Within ML-HSE06, In$_{3}$BeAsTe$_{4}$ in P1, No. 1 is found to have an optical permittivity ε$_{opt}$ of 8.7.
Within ML-r²SCAN, SiPtF$_{6}$ in R$\bar{3}$m, No. 166 is found to have an optical dielectric constant calculated with r2SCAN of 2.47.